Output of a DFT surrogate (not calculations):

Task: estimate the ML-DFT-r2SCAN result for a (111) slab of CsPd$_2$Se$_2$ (space group I4/mmm, #139).
Answer: work function φ 3.80 eV

Q: What does ML-DFT-r2SCAN give for crystalline TiAlN$_2$ on top of a-ZrO$_2$, with 2 O/nm² at the interface (remark: a learned potential made the glass)?
A: The ideal work of separation with unrelaxed surfaces is 4.24 J m-2.